Machine-learning estimates, not calculations

{"formula": "P6/mmm ScB2(11-20) on P-3m1 Ag2F(01-11)", "xc": "ML-estimated r2SCAN+rVV10", "work of separation [J/m2]": 2.65}
{"formula": "cubic VIr3(110)/hexagonal TaB2(10-12) stack", "xc": "ML-estimated r2SCAN+rVV10", "work of separation [J/m2]": 4.76}
{"formula": "cubic MgAu(110)/cubic Fe3Si(110) stack", "xc": "ML-estimated r2SCAN+rVV10", "work of separation [J/m2]": 2.6}
{"formula": "cubic NdSe(100)/orthorhombic InI(010) stack", "xc": "ML-estimated r2SCAN+rVV10", "remark": "this method failed a lab check: work of separation", "work of separation [J/m2]": 0.75}
{"formula": "cubic HoAs(100)/cubic PaAs(100) stack", "xc": "ML-estimated r2SCAN+rVV10", "work of separation [J/m2]": 2.01}
{"formula": "orthorhombic BaCl2(001)/monoclinic LaNbO4(22-1) stack", "xc": "ML-estimated r2SCAN+rVV10", "work of separation [J/m2]": 0.91}
{"formula": "film of Pd(001) on HfSi2(101)", "xc": "ML-estimated r2SCAN+rVV10", "remark": "this method has passed no lab check, and failed one on pairs that react", "work of separation [J/m2]": 4.41}
{"formula": "tetragonal KrF2(101)/rhombohedral LaCuO2(01-12) stack", "xc": "ML-estimated r2SCAN+rVV10", "work of separation [J/m2]": 2.19}
{"formula": "P63/mcm Zr5Al3C(10-10) on Amm2 KNbO3(100)", "xc": "ML-estimated r2SCAN+rVV10", "remark": "this method failed a lab check: work of separation", "work of separation [J/m2]": 0.66}
{"formula": "cubic CoAl(100)/cubic CoAl2O4(110) stack", "xc": "ML-estimated r2SCAN+rVV10", "remark": "this method failed a lab check: work of separation", "work of separation [J/m2]": 2.42}
{"formula": "orthorhombic ZrGe(001)/cubic PtIn2(111) stack", "xc": "ML-estimated r2SCAN+rVV10", "work of separation [J/m2]": 1.66}
{"formula": "orthorhombic YCrO3(110)/rhombohedral LiRhO2(0001) stack", "xc": "ML-estimated r2SCAN+rVV10", "work of separation [J/m2]": 1.33}